Neither calculated nor measured, every value below is a machine-learned model's estimate of what the named method would find. Some random noise has been added.

The predicted binding energy Eb for neutral defects (energy released on pairing) for a complex of interstitial Cl and interstitial Ti in α-germanium, using estimated hybrid DFT (HSE06), is 0.81 eV.
The binding energy of the complex (neutral defects, positive means attraction) that estimated hybrid DFT (HSE06) assigns to the bismuth-chromium pair (Bi_Si–Cr_Si) in zincblende Si0.5Ge0.5 (chemically ordered alloy) is 1.2 eV.
Estimated DFT (r2SCAN) | substitutional germanium on the Si site at the interface that Si (111) forms with V3Ge (relaxed from COD 1538974) (remark: an idealized interface) | best-site segregation energy | 0.16 eV
For a $\mathrm{Pd_{i}}$-$\mathrm{Fe_{Ge}}$ pair in Ge, the binding energy E$_{b}$ (energy released on pairing) for neutral pair from neutral constituents at the estimated hybrid DFT (HSE06) level of theory is 1.5 eV.
The estimated hybrid DFT (HSE06) number for the pairing energy (positive if bound) for neutral pair from neutral constituents of Cd on Si's site next to Na on Si's site in diamond cubic Si (Fd-3m) is 1.4 eV.
In the case of a film of Fe (110) on NaCl (110) with sulfur at a coverage of 0.25 ML at the interface (remark: not checked against measurements), the impurity-modified work of separation from estimated DFT (r2SCAN) is 0.5 J m⁻².
For reference, the estimated hybrid DFT (HSE06) binding energy (positive if they attract) (between neutral defects) for the H-Al pair (H$_{\mathrm{Ge}}$–Al$_{\mathrm{i}}$) in germanium is 4.1 eV.
Turning to interstitial silver at the buried interface of a-Al0.7Ca0.3O1.35-covered SiGe3 (001) (remark: an idealized interface; a learned potential made the glass), the estimated DFT (r2SCAN) segregation energy (final minus initial energy as the dopant leaves the semiconductor interior for the best interface site) amounts to -1.8 eV.
Within estimated DFT (r2SCAN), the interfacial segregation energy (energy at the preferred interface site, taking the semiconductor interior as zero) for the Ni_i defect at the junction of Ca5Ge3 and Si (110) (remark: an idealized interface) comes to -1.4 eV.
Turning to sulfur at a site normally held by Si at the interface of Ni3Si on SiGe (001) (remark: an idealized interface), the estimated DFT (r2SCAN) best-site segregation energy amounts to -2.31 eV.
In the case of an interface between TiSb and Si (001) containing interstitial tungsten (remark: an idealized interface), the segregation energy from estimated DFT (r2SCAN) is -2.33 eV.
Going by estimated DFT (r2SCAN), the segregation energy (best interface site versus semiconductor bulk, negative values favour pile-up) for sulfur at an interstitial site at the interface that SiGe (110) forms with Zn (remark: an idealized interface) should be -3.26 eV.
Density functional theory with estimated hybrid DFT (HSE06) puts the pairwise binding energy for an adsorbed titanium atom and chlorine at a site normally held by S on neighbouring sites in 1L WS2 (remark: all defects neutral) at 3.7 eV.
Turning to substitutional zinc at the interface of TaC (rock salt) on Si (110) (remark: an idealized interface), the estimated DFT (r2SCAN) energy of segregation (dopant at the optimal interface site minus dopant in the semiconductor) amounts to -1.7 eV.
